Values estimated by a neural network for real and hypothetical materials:

monoclinic ordered Cd0.5Zn0.5Sb [P21/c], vacancy on the antimony sublattice; ML-r2SCAN+rVV10 with HSE06 band edges (remark: further charges may be stable); donor level (+/0) above E_v 0.26 eV
tetragonal Pd2BaS3 [P41212], vacancy on the sulfur sublattice; ML-DD-RSH-CAM (remark: further charges may be stable); donor level (+/0) above E_v 0.62 eV
tetragonal ordered Cd0.75Mg0.25Te [I-42m], arsenic substituting for tellurium; ML-HSE06 hybrid DFT (remark: further charges may be stable); donor level (+/0) above E_v 0.12 eV
cubic ordered Ga0.25Al0.75As [P-43m], vacancy on the arsenic sublattice; ML-HSE06 hybrid DFT (remark: further charges may be stable); donor level (+/0) above E_v 1.15 eV
tetragonal Zr2Ba3O7 [I4/mmm], rubidium substituting for barium; ML-DD-RSH-CAM (remark: further charges may be stable); donor level (+/0) above E_v 1.45 eV
monoclinic C16H16N2O2Pd [P21/c], chlorine substituting for oxygen; ML-DD-RSH-CAM (remark: further charges may be stable); donor level (+/0) above E_v 2.43 eV
hexagonal Ta3YO6 [P63/mcm], interstitial yttrium; ML-r2SCAN with HSE06 band edges (remark: further charges may be stable); donor level (+/0) above E_v 1.64 eV
monoclinic Sr5Si2As6 [C2/m], interstitial arsenic; ML-HSE06 hybrid DFT (remark: further charges may be stable); donor level (+/0) above E_v 0.39 eV
cubic BaS [Fm-3m], chlorine substituting for sulfur; ML-r2SCAN+rVV10 with HSE06 band edges (remark: further charges may be stable); donor level (+/0) above E_v 3.05 eV
orthorhombic ZnNa2H4 [Pnma], interstitial zinc; ML-DD-RSH-CAM (remark: further charges may be stable); donor level (+/0) above E_v 3.76 eV
monoclinic Bi2SrB4O10 [P21/c], bismuth-on-strontium antisite defect; ML-r2SCAN with HSE06 band edges (remark: further charges may be stable); donor level (+/0) above E_v 3.21 eV
monoclinic TaYO4 [C2/c], sodium substituting for tantalum; ML-r2SCAN with HSE06 band edges (remark: further charges may be stable); donor level (+/0) above E_v 1.19 eV
cubic W2ZrO8 [P213], hydrogen interstitial defect; ML-DD-RSH-CAM (remark: further charges may be stable); donor level (+/0) above E_v 5.08 eV
tetragonal Bi3Cd4Sb3O15 [P42mc], vacancy on the cadmium sublattice; ML-HSE06 hybrid DFT (remark: further charges may be stable); donor level (+/0) above E_v 0.51 eV
Ga8SbAs7 [F-43m], interstitial Sb; ML-HSE06 hybrid DFT (remark: further charges may be stable); donor level (+/0) above E_v 0.42 eV
orthorhombic Li3BS3 [Pnma], iron substituting for lithium; ML-r2SCAN with HSE06 band edges (remark: further charges may be stable); donor level (+/0) above E_v 2.46 eV
rhombohedral WScN3 [R3c], titanium substituting for scandium; ML-HSE06 hybrid DFT (remark: further charges may be stable); donor level (+/0) above E_v 2.44 eV
Sr2HfO4 [Pnma], Fe on Hf's site; ML-DD-RSH-CAM (remark: further charges may be stable); donor level (+/0) above E_v 1.59 eV
In2PAs [P-4m2], Si on In's site; ML-HSE06 hybrid DFT (remark: further charges may be stable); donor level (+/0) above E_v 0.86 eV
rhombohedral MoS2 [R3m], fluorine substituting for sulfur; ML-r2SCAN+rVV10 with HSE06 band edges (remark: further charges may be stable); donor level (+/0) above E_v 0.66 eV
trigonal InGeO3 [P-31m], chlorine substituting for oxygen; ML-DD-RSH-CAM (remark: further charges may be stable); donor level (+/0) above E_v 3.88 eV
trigonal ordered Mg0.2Zn0.8S [P3m1], aluminum substituting for zinc; ML-r2SCAN with HSE06 band edges (remark: further charges may be stable); donor level (+/0) above E_v 3.41 eV
Sr2SnO4 [I4/mmm], F on O's site; ML-HSE06 hybrid DFT (remark: further charges may be stable); donor level (+/0) above E_v 4.26 eV
triclinic UH8C6O6 [P-1], chlorine substituting for oxygen; ML-r2SCAN with HSE06 band edges (remark: further charges may be stable); donor level (+/0) above E_v 2.36 eV
rhombohedral BiMgLi3Te [R3m], vacancy on the magnesium sublattice; ML-HSE06 hybrid DFT (remark: further charges may be stable); donor level (+/0) above E_v 0.04 eV
Be4Te3Se [P-4m2], Al on Be's site; ML-HSE06 hybrid DFT (remark: further charges may be stable); donor level (+/0) above E_v 2.43 eV
orthorhombic PrMnSe2 [Pnma], praseodymium-on-manganese antisite defect; ML-HSE06 hybrid DFT (remark: further charges may be stable; 4f levels left out); donor level (+/0) above E_v 1.34 eV
mazorite (Ba3P2O8), interstitial oxygen; ML-HSE06 hybrid DFT (remark: further charges may be stable); donor level (+/0) above E_v 1.05 eV
triclinic PtSi3P2 [P1], sulfur substituting for phosphorus; ML-r2SCAN with HSE06 band edges (remark: further charges may be stable); donor level (+/0) above E_v 0.97 eV
monoclinic Ba2P2Se6 [P21/c], oxygen substituting for selenium; ML-r2SCAN+rVV10 with HSE06 band edges (remark: further charges may be stable); donor level (+/0) above E_v 0.11 eV
rhombohedral Nd3AsTe3 [R3c], iron substituting for neodymium; ML-HSE06 hybrid DFT (remark: further charges may be stable; 4f levels left out); donor level (+/0) above E_v 0.01 eV
rhombohedral CuSc2Rb6AsS11 [R3m], iodine substituting for sulfur; ML-HSE06 hybrid DFT (remark: further charges may be stable); donor level (+/0) above E_v 0.91 eV